Output of a DFT surrogate for known or invented materials (not calculations).

ML-HSE06 run on Na₃CaCO₇P (space group P2₁/m, No. 11), gadolinium replacing sodium (remark: further charges may be stable; 4f levels left out) finished: trap level E_t − E_v (0/+1) = 5.22 eV
ML-r2SCAN with HSE06 band edges run on ordered Cd₀.₇₅Mg₀.₂₅O (space group Pmn2₁, No. 31), interstitial oxygen (remark: further charges may be stable) finished: trap level E_t − E_v (0/+1) = 0.90 eV
ML-DD-RSH-CAM run on Ba3CaO4 (space group Cmmm), Ba on Ca's site (remark: further charges may be stable) finished: trap level E_t − E_v (0/+1) = 0.88 eV
ML-HSE06 run on zinc cyanamide (space group I4̄2d, No. 122), cobalt replacing zinc (remark: further charges may be stable) finished: trap level E_t − E_v (0/+1) = 0.59 eV
ML-HSE06 run on La7BiO12 (space group C2), interstitial Li (remark: further charges may be stable) finished: trap level E_t − E_v (0/+1) = 3.25 eV
ML-HSE06 run on SrLa2O4 (space group Pnma), Sc on Sr's site (remark: further charges may be stable) finished: trap level E_t − E_v (0/+1) = 4.38 eV
ML-HSE06 run on ZnSr₂Se₃ (space group Pnma, No. 62), interstitial selenium (remark: further charges may be stable) finished: trap level E_t − E_v (0/+1) = 0.39 eV
ML-HSE06 run on Ag₂SiS₃ (space group Cc, No. 9), fluorine replacing sulfur (remark: further charges may be stable) finished: trap level E_t − E_v (0/+1) = 1.98 eV
ML-DD-RSH-CAM run on Mg2Zn3SeS4 (space group I-4m2), Li on Mg's site (remark: further charges may be stable) finished: trap level E_t − E_v (0/+1) = 0.47 eV
ML-DD-RSH-CAM run on strontium orthovanadate (space group R3̄m, No. 166), oxygen vacancy defect (remark: further charges may be stable) finished: trap level E_t − E_v (0/+1) = 4.94 eV
ML-HSE06 run on Ca₂Ge₃O₈ (space group C2/m, No. 12), lithium replacing calcium (remark: further charges may be stable) finished: trap level E_t − E_v (0/+1) = 0.68 eV
ML-DD-RSH-CAM run on HfLiSbS₄ (space group Imma, No. 74), chromium replacing lithium (remark: further charges may be stable) finished: trap level E_t − E_v (0/+1) = 1.51 eV
ML-r2SCAN with HSE06 band edges run on tin nitride (space group Fd3̄m, No. 227), hydrogen interstitial defect (remark: further charges may be stable) finished: trap level E_t − E_v (0/+1) = 1.60 eV
ML-HSE06 run on strontium pyrovanadate (space group C2/m, No. 12), lanthanum replacing strontium (remark: further charges may be stable) finished: trap level E_t − E_v (0/+1) = 3.90 eV
ML-r2SCAN+rVV10 with HSE06 band edges run on MgCa₂As₂ (space group Cmc2₁, No. 36), selenium replacing arsenic (remark: further charges may be stable) finished: trap level E_t − E_v (0/+1) = 1.88 eV
ML-HSE06 run on Hf₂MnCaSe₆ (space group C2, No. 5), hafnium vacancy defect (remark: further charges may be stable) finished: trap level E_t − E_v (0/+1) = 0.19 eV
ML-HSE06 run on MgGa2O4 (space group P4122), Al on Mg's site (remark: further charges may be stable) finished: trap level E_t − E_v (0/+1) = 4.80 eV
ML-HSE06 run on MoTe2 (space group P-6m2), F on Te's site (remark: further charges may be stable) finished: trap level E_t − E_v (0/+1) = 0.62 eV
ML-HSE06 run on ordered Ge₀.₂₅Si₀.₇₅ (space group P4̄m2, No. 115), sulfur replacing germanium (remark: further charges may be stable) finished: trap level E_t − E_v (0/+1) = 0.73 eV
ML-r2SCAN with HSE06 band edges run on Be₄MgSe₂S₃ (space group C2, No. 5), selenium vacancy defect (remark: further charges may be stable) finished: trap level E_t − E_v (0/+1) = 2.28 eV
ML-HSE06 run on Ga₂MgSiAs₄ (space group I4̄2m, No. 121), carbon replacing silicon (remark: further charges may be stable) finished: trap level E_t − E_v (0/+1) = 0.01 eV
ML-HSE06 run on SnPO₃Cl₃ (space group P1̄, No. 2), cobalt replacing phosphorus (remark: further charges may be stable) finished: trap level E_t − E_v (0/+1) = 0.43 eV
ML-r2SCAN+rVV10 with HSE06 band edges run on AgYS₂ (space group P3m1, No. 156), rhodium replacing silver (remark: further charges may be stable) finished: trap level E_t − E_v (0/+1) = 1.03 eV
ML-r2SCAN with HSE06 band edges run on Cs3GaO3 (space group C2/m), O vacancy (remark: further charges may be stable) finished: trap level E_t − E_v (0/+1) = 2.38 eV
ML-DD-RSH-CAM run on kiddcreekite (WSnCu₆S₈), tin-on-copper antisite defect (remark: further charges may be stable) finished: trap level E_t − E_v (0/+1) = 1.97 eV
ML-r2SCAN with HSE06 band edges run on BaWTeO5F2 (space group P21/c), Cl on O's site (remark: further charges may be stable) finished: trap level E_t − E_v (0/+1) = 2.98 eV
ML-DD-RSH-CAM run on Sr₄Ba₃O₇ (space group Immm, No. 71), rubidium replacing barium (remark: further charges may be stable) finished: trap level E_t − E_v (0/+1) = 0.91 eV
ML-HSE06 run on AlLiGeO₄ (space group P4₁22, No. 91), hafnium replacing germanium (remark: further charges may be stable) finished: trap level E_t − E_v (0/+1) = 0.80 eV
ML-r2SCAN with HSE06 band edges run on strontium tungstate (space group P2₁/c, No. 14), promethium replacing strontium (remark: further charges may be stable; 4f levels left out) finished: trap level E_t − E_v (0/+1) = 4.37 eV
ML-r2SCAN with HSE06 band edges run on Rb2Nb2In2Se2S5 (space group P63mc), interstitial Se (remark: further charges may be stable) finished: trap level E_t − E_v (0/+1) = 0.22 eV
ML-DD-RSH-CAM run on Mg₂SrN₂ (space group P3̄m1, No. 164), strontium-on-magnesium antisite defect (remark: further charges may be stable) finished: trap level E_t − E_v (0/+1) = 0.56 eV
ML-HSE06 run on CdK₄O₃ (space group Imm2, No. 44), cadmium vacancy defect (remark: further charges may be stable) finished: trap level E_t − E_v (0/+1) = 0.74 eV